Calculated results with some random noise added

Compound & Case & Method & Remark & (-/0) defect level above the top of the valence band [eV] \\
\hline
baddeleyite-type HfO2 & (Ca_Hf–La_Hf) defect complex & approximate HSE06 & the host may rearrange around Ca_Hf–La_Hf(0); the host may rearrange around Ca_Hf–La_Hf(-1) & 1.01 \\